## amorphous Si77Co13Hf10 oxynitride with 59% N
ML-r2SCAN+rVV10 results
remark: a learned potential made the glass
energy of formation: -1.76 eV/atom

## amorphous B64In30W6 oxide
ML-r2SCAN+rVV10 results
remark: a learned potential made the glass
energy of formation: -2.29 eV/atom

## Ta0.91Al0.09O0.987N0.949 glass
ML-r2SCAN+rVV10 results
remark: a learned potential made the glass
energy of formation: -2.15 eV/atom

## P0.76Nb0.24ON glass
ML-r2SCAN+rVV10 results
remark: a learned potential made the glass
energy of formation: -1.64 eV/atom

## amorphous Ti76La24 oxide
ML-r2SCAN+rVV10 results
remark: a learned potential made the glass
energy of formation: -3.47 eV/atom

## amorphous Y81Zr19 oxynitride with 22% N
ML-r2SCAN+rVV10 results
remark: a learned potential made the glass
energy of formation: -3.29 eV/atom

## Y0.38Hf0.32Al0.3O1.313N0.232 glass
ML-r2SCAN+rVV10 results
remark: a learned potential made the glass
energy of formation: -3.31 eV/atom

## amorphous Hf65Al18Ti9Si8 oxide
ML-r2SCAN+rVV10 results
remark: a learned potential made the glass
energy of formation: -3.54 eV/atom